# Surrogate-model predictions for known or invented materials (not simulated directly)

We ran ML-r2SCAN+rVV10 shifted to the HSE06 gap on K2LaSn2Se7 (P2_1/c) and found that its birefringence (λ = 589 nm) is 0.4. When Ge6Sb3BiS2 (C2/m) is calculated with ML-DFT-r2SCAN, the min. plasma freq. is 1.4 eV.